According to ML-DFT-r2SCAN, Sc3Au5 [P4/mmm, tetragonal] has a density of 12 g/cm³.
According to ML-HSE06+D3, TaW2ReO8 [Amm2, orthorhombic] has a predicted band gap with spin-orbit coupling of 0.4 eV.